ML estimates for materials that may not exist (not calculations)

When non-crystalline germanium-arsenic-tellurium-selenium (21 at.% Ge, 36 at.% As, 14 at.% Te and 29 at.% Se) is calculated with ML-r2SCAN (remark: a learned potential made the glass), the low-frequency dielectric constant is 14.
When amorphous Ti51Hf40Zn9 oxide is calculated with ML-r2SCAN (remark: a learned potential made the glass), the low-frequency dielectric constant is 24.
When amorphous Ga58Te21Al21 oxide is calculated with ML-r2SCAN (remark: a learned potential made the glass), the low-frequency dielectric constant is 12.
We ran ML-r2SCAN on non-crystalline Al₁₈.₅Sc₁₆.₉Ca₅.₈O₅₈.₈ (remark: a learned potential made the glass) and found that its low-frequency dielectric constant is 13.
We ran ML-r2SCAN on non-crystalline In₃₂La₈O₆₀ (remark: a learned potential made the glass) and found that its low-frequency dielectric constant is 18.
We ran ML-r2SCAN on amorphous Ti50Cu50 oxide (remark: a learned potential made the glass) and found that its low-frequency dielectric constant is 24.
We ran ML-r2SCAN on non-crystalline Sn₂₆Hf₄.₈Zn₃.₈O₆₅.₄ (remark: a learned potential made the glass) and found that its low-frequency dielectric constant is 15.
When non-crystalline Zr₁₇.₁Al₉.₄Hf₈.₄O₆₅.₁ is calculated with ML-r2SCAN (remark: a learned potential made the glass), the low-frequency dielectric constant is 19.